About these data: all values are estimated by a machine-learned model of the named method and are neither calculated nor measured. Some random noise has been added.

For the Pb(111)/NaCl(110) stack with 10.0 atoms of sulfur per square nanometre between the layers (remark: not checked against measurements), estimated r²SCAN gives the relaxed film-substrate work of separation as 0.4 J/m2.
Within estimated r²SCAN, the relaxed interfacial work of separation for Rh(001)/rutile-structured TiO₂(110) with an amount of sulfur equivalent to 0.27 ML between film and substrate (remark: not checked against measurements) comes to 0.1 J/m2.
Applied to the Mo(110)/Y₂Si₂O₇(110) boundary decorated with 12.6 atoms/nm² of carbon (remark: not checked against measurements), estimated r²SCAN gives the relaxed work of separation (impurity left on the energetically preferred surface) as 0.21 J/m2.
Turning to Ta(110) on TiAl-terminated Ti₃AlN(001) with fluorine at 0.56 monolayer coverage between them (remark: not checked against measurements), the estimated r²SCAN work of separation (relaxed separated slabs minus the joined interface, per unit area, with the impurity on its preferred side) amounts to 1.4 J/m2.
Property: relaxed interfacial work of separation; system: Sc-terminated ScB₂(0001) covered first with chlorine at an areal density of 3.9 nm^-2 and then with Cu(111) (remark: this method has passed no lab check, and failed one on pairs that react); estimated r2SCAN+rVV10 value: 1.1 J/m2.
For the relaxed work of separation (impurity left on the energetically preferred surface) of Pt(001) on β-silicon nitride-structured Si₃N₄(0001) with 11.3 atoms of carbon per square nanometre between them (remark: this method failed its lab check), estimated r2SCAN+rVV10 yields 3.3 J/m2.
Modelling In(101) on MoN(0001) with 9.7 boron atoms per square nanometre trapped beneath the film (remark: not checked against measurements) with estimated r²SCAN, one finds that the relaxed interfacial work of separation is about 0.6 J/m2.
The estimated r2SCAN+rVV10 value of the relaxed work of separation (impurity left on the energetically preferred surface) for corundum-structured Al₂O₃(112̄0) coated with Nb(110), with hydrogen at an areal density of 4.2 nm^-2 at the boundary (remark: this method failed a lab check: a work of adhesion's change between two substrates) is 1.9 J/m2.
With exchange and correlation described by estimated r2SCAN+rVV10, the relaxed work of adhesion for an overlayer of Co(0001) on Al-terminated LiAlO₂(101) with hydrogen at a dose of 4.8e14 cm^-2 at the buried interface (remark: this method failed a lab check: a work of adhesion's change between two substrates) is 1.1 J/m2.
The estimated r2SCAN+rVV10 data give the separation energy per unit area (after relaxation, impurity kept on the side that minimizes the energy) for the NiAl(110)/K-terminated KMgF₃(001) stack with 0.56 ML of magnesium between the layers (remark: this method failed a lab check: a work of adhesion's change between two substrates) as 0.3 J/m2.
For W(110)/Mo-terminated Mo₂B(001) with chromium at a coverage of 1/3 ML between film and substrate (remark: not checked against measurements), we find the estimated r²SCAN impurity-modified work of separation to be 4.7 J/m2.
The estimated r²SCAN functional places the interfacial work of separation (both surfaces relaxed, impurity retained by the one that binds it more strongly) for Ta-terminated tungsten carbide-structured TaN(0001) covered first with a sheet density of 9.6e14 nitrogen atoms per cm² and then with Ag(111) (remark: not checked against measurements) at 0.9 J/m2.
What does estimated r2SCAN+rVV10 give for the separation energy per unit area (after relaxation, impurity kept on the side that minimizes the energy) of the Zn(0001)-on-C-terminated WC(0001) interface carrying oxygen at a coverage of 1/4 ML (remark: this method has passed no lab check, and failed one on pairs that react)? 2.63 J/m2.
